Calculated results with some random noise added

Crystal	Symmetry	Case	Method	Remark	Result
o-hafnium oxide	No. 29	V$_{O}$–N$_{O}$ center	approximate HSE06	a level of N_O–v_O may be missing	binding energy (positive if they attract) (N_O(+1) + v_O(+2) → N_O–v_O(+3)) 0.38 eV
4H-silicon carbide	-	H$_{i}$–C$_{i}$ center	approximate HSE06	-	binding energy (positive if they attract) (C_i(0) + H_i(+1) → C_i–H_i(+1)) 2.38 eV